{"formula": "CuCoIO6", "sg": "P42nm", "xc": "ML-r2SCAN+U and HSE06", "size of hydrostatic d [pC/N]": 0.23}
{"formula": "Ba2ScAlSe5", "sg": "Cmc21", "xc": "ML-r2SCAN+rVV10 and r2SCAN", "largest shear thickness coupling k2 [%]": 0.8}
{"formula": "LaCuBi", "sg": "P63/mmc", "xc": "ML-r2SCAN+rVV10", "vibrational free energy (200 K) [meV/atom]": -18.2}
{"formula": "La15Ge2Pd7Au9F", "sg": "C2", "xc": "ML-r2SCAN", "states at Fermi level [per eV per atom]": 0.62}
{"formula": "V6GaSn", "sg": "Pm-3", "xc": "ML-r2SCAN", "log moment slope with log volume": 2.54}
{"formula": "Li3Ba3CuZnGe2SiS12", "sg": "P1", "xc": "ML-r2SCAN shifted to the HSE06 gap", "efficiency of an ideal solar cell 0.5 μm thick by direct absorption [%]": 1.1}
{"formula": "Ti16CoIr3W12", "sg": "P4/mmm", "xc": "ML-r2SCAN", "Young's modulus [GPa]": 172}
{"formula": "Zr3PtCu2In3", "sg": "P-62m", "xc": "ML-r2SCAN", "transverse sound speed [km/s]": 2.59}
{"formula": "Ti2Ni2Ir2ZnAl", "sg": "P-4m2", "xc": "ML-r2SCAN", "remark": "probably metallic, and in good metals electrons carry most of the heat", "minimum lattice thermal conductivity [W/(m K)]": 1.01}
{"formula": "Sc12Re2Ge9Sb2O46", "sg": "R3m", "xc": "ML-HSE06", "density [g/cm³]": 5.45}
{"formula": "LaTeH", "sg": "P4/nmm", "xc": "ML-r2SCAN+rVV10", "widest phonon gap [cm-1]": 548}
{"formula": "CrFe6Ge6", "sg": "P6/mmm", "xc": "ML-r2SCAN", "vibrational free energy (298 K) [meV/atom]": -11}
{"formula": "La3Co2As3", "sg": "Cmcm", "xc": "ML-r2SCAN", "wavelength (dip in reflectance) [nm]": 505}
{"formula": "In2SeS", "sg": "Pmn21", "xc": "ML-r2SCAN", "estimated gap slope with log volume [eV]": 5.07}
{"formula": "PbAs2O4", "sg": "P42/mbc", "xc": "ML-r2SCAN+U", "bulk over shear modulus": 2.29}
{"formula": "CaLaNiAl3", "sg": "P6/mmm", "xc": "ML-r2SCAN", "volume [Å³ per atom]": 21.7}